# ML estimates

[ML-DFT-r2SCAN] AgBS2 in R3c, no. 161: hole-polaron mass m_pol = 2.46 m₀